Estimates from a network trained on simulations (not simulated directly):

We ran ML-r2SCAN+rVV10 on monolayer SnO on Ti3C2Cl2 and found that its unrelaxed work of separation W_sep is 0.19 J/m2.

We ran ML-r2SCAN+rVV10 on the Pt(110)/1L GaS junction and found that its unrelaxed work of separation W_sep is 1.27 J/m2.

We ran ML-r2SCAN+rVV10 on monolayer SnSe on PdBi2 and found that its unrelaxed work of separation W_sep is 0.46 J/m2.

We ran ML-r2SCAN+rVV10 on the PdTe₂/1L HfS₂ junction and found that its unrelaxed work of separation W_sep is 0.24 J/m2.

We ran ML-r2SCAN+rVV10 on monolayer WSe2 on TiN(100) and found that its unrelaxed work of separation W_sep is 0.64 J/m2.

We ran ML-r2SCAN+rVV10 on the Pt₃Sn(111)/1L MoSe₂ junction and found that its unrelaxed work of separation W_sep is 0.92 J/m2.

When the Pt(111)/1L antimonene junction is calculated with ML-r2SCAN+rVV10, the unrelaxed work of separation W_sep is 2.00 J/m2.

When the AuIn₂(111)/1L ZrSe₃ junction is calculated with ML-r2SCAN+rVV10, the unrelaxed work of separation W_sep is 0.88 J/m2.

When the Y(0001)/1L GeS junction is calculated with ML-r2SCAN+rVV10, the unrelaxed work of separation W_sep is 4.75 J/m2.

We ran ML-r2SCAN+rVV10 on the VS₂/1L GeS junction and found that its unrelaxed work of separation W_sep is 0.35 J/m2.

We ran ML-r2SCAN+rVV10 on the Bi(01-12)/1L MoS₂ junction and found that its unrelaxed work of separation W_sep is 0.36 J/m2.

When monolayer SnS on TiTe2 is calculated with ML-r2SCAN+rVV10, the unrelaxed work of separation W_sep is 0.33 J/m2.

We ran ML-r2SCAN+rVV10 on the Cu₃Au(111)/1L SnS junction and found that its unrelaxed work of separation W_sep is 0.95 J/m2.

We ran ML-r2SCAN+rVV10 on the TiSe₂/1L h-BN junction and found that its unrelaxed work of separation W_sep is 0.26 J/m2.

We ran ML-r2SCAN+rVV10 on monolayer h-BN on ZrSiTe and found that its unrelaxed work of separation W_sep is 0.25 J/m2.

We ran ML-r2SCAN+rVV10 on monolayer HfSe2 on ZrSiS and found that its unrelaxed work of separation W_sep is 0.27 J/m2.

When the Bi(01-12)/1L α-In₂Se₃ (tetrahedral In down) junction is calculated with ML-r2SCAN+rVV10, the unrelaxed work of separation W_sep is 0.28 J/m2.

We ran ML-r2SCAN+rVV10 on monolayer PtSe2 on Td-WTe2 and found that its unrelaxed work of separation W_sep is 0.27 J/m2.

When the Ga(010)/1L PdSe₂ junction is calculated with ML-r2SCAN+rVV10, the unrelaxed work of separation W_sep is 2.38 J/m2.

We ran ML-r2SCAN+rVV10 on the NiTe₂/1L Sb₂Te₃ junction and found that its unrelaxed work of separation W_sep is 0.31 J/m2.

When the ZrTe₂/1L TiS₃ junction is calculated with ML-r2SCAN+rVV10, the unrelaxed work of separation W_sep is 0.28 J/m2.

We ran ML-r2SCAN+rVV10 on the Ni(111)/1L TiS₃ junction and found that its unrelaxed work of separation W_sep is 2.31 J/m2.

When the Ni(111)/1L GaTe junction is calculated with ML-r2SCAN+rVV10, the unrelaxed work of separation W_sep is 1.14 J/m2.

When the Au(110)/1L HfSe₂ junction is calculated with ML-r2SCAN+rVV10, the unrelaxed work of separation W_sep is 0.74 J/m2.